Estimates, from a fitted model

For each compound: ML-estimated fundamental band gap [eV]; ML-estimated bulk modulus K [GPa]; ML-estimated linear thermal expansion coefficient [10⁻⁶/K]; ML-estimated hardness [GPa]; ML-estimated static dielectric constant
Pb0.9Cd0.1Se | 0.32 51 19.8 0.57 212
Cu0.75Pd0.25Cl2 | 1.8 18.9 21.2 1.2 5.9
Gd1.6Yb0.4O3 | 4.5 141 7.8 10 16.2
Zn0.9Mg0.1S | 3.7 75 7.1 2.3 8.3
SnSPbSe | 0.76 41.3 17.2 0.61 63
Nb0.98Ta0.02AlO4 | 4.6 178 4.2 12 11.9
InBi2BrO4 | 2.3 75 13.7 2.8 23.8
Al0.87In0.13P | 2.4 84 3.7 6.7 10.1
Ga1.11Sb0.89Se0.03 | 0.65 56 8.4 3.9 17.8
Ge2Os | 0.38 193 9.3 7.8 33.8
CeCuEuSe3 (Pnma) | 1.7 50.0 12.4 2.0 15.0
Sb2S2.76Se0.24 | 1.6 28.4 18.8 0.9 78
RbNa3Dy2Te5 | 1.8 24.7 21.6 1.3 11.7
B3CH6S4 | 3.7 11.7 24.4 1.9 4.81
CeHo3Se6 | 1.1 69 12.0 2.8 18.5
AgAl(WO4)2 | 3.2 129 8.3 7.7 15.0
KLaGe0.95Sn0.05S4 | 3.3 25.4 18.1 2.0 11.4
InAlSe3 | 2.3 33.9 10.0 2.8 10.4
CuInO0.26Te1.74 | 0.8 45.3 10.2 2.1 14.0
CuGa0.53In0.47Se2 | 1.3 61 9.1 2.7 11.3
Pr2BeSe4 | 2.0 63 13.1 3.3 17.0
La9In4P3O27 | 4.6 129 9.5 6.4 17.5
KFeSe2O6 | 2.6 36.7 19.0 2.7 10.2
RbNb2.91Ta0.09O8 | 3.6 87 7.1 6.1 37.5